Estimates, from a fitted model

ML-estimated band gap [electronvolts]:
GeI3Br, 2.47
Y0.1Al0.9N, 5.06
Na4.5Ga0.5SO6, 4.93
In5MnO10Y, 2.83
CsSb(SeO4)2, 4.03
C8H12I2S (space group C2/c, #15), 2.87
GdAg3S3O12, 4.22
CeCu2PtS2O12, 2.28
Tl2BS3, 2.10
AlAgGeSe4, 2.22
Lu2CoB3.2Y0.8O10, 3.60
Dy2FeCrO6, 1.92
NdAs3(SrO4)3, 4.92
LaBSO6, 7.36
TlBr3 (space group Pnma), 2.20
MgMoSe4, 1.37
SrZnCl4, 6.32
KYS2O8, 7.58
Tl2Zn3Se4 (space group C2/c), 1.95
SnScBO4, 3.37
Hg0.85Ca0.15O, 2.33
CaPbO3, 2.32
LiBi4Ru3O12, 0.57
LiTa3Se2O12, 4.19
Cs2BaNd2S5, 3.38
Cd0.44Ga0.7P0.56O0.3, 1.38
Cs1.2K1.8Bi, 0.38
Zn2.4Pt0.6N2, 1.36
Ba2BeMoO6 (space group I4/m, #87), 2.60
Lu0.2Nd0.8PO4, 7.63
NaScS3, 2.16
V2MoO6, 0.43